Machine-learning estimates, not calculations

When vanadium at an interstitial site neighboring Fe at an interstitial site in baddeleyite-type hafnium(IV) oxide is calculated with surrogate HSE06 (remark: shallow levels aren't counted), the trap level E$_{t}$ − E$_{v}$ (3−/2−) is 5.64 eV.

We ran ML-HSE06 on an O antisite on the Si site neighboring substitutional C on the Si site in α-quartz silicon(IV) oxide in P3$_{2}$21 (remark: shallow levels aren't counted) and found that its trap depth E$_{c}$ − E$_{t}$ (3−/2−) is 0.02 eV.

When substitutional Sb on the Si site neighboring substitutional Ga on the Si site in 4H-carborundum is calculated with estimated HSE06, the association energy for (Ga$_\text{Si}$–Sb$_\text{Si}$)$^{0}$ formed from Ga$_\text{Si}^{-}$ + Sb$_\text{Si}^{+}$ (positive means attraction) is 0.42 eV.

We ran ML-estimated HSE06 on F at an interstitial site neighboring substitutional Ca on the B site in hexagonal boron nitride and found that its association energy for (Ca$_\text{B}$–F$_\text{i}$)$^{2+}$ formed from Ca$_\text{B}^{+}$ + F$_\text{i}^{+}$ (positive means attraction) is 1.43 eV.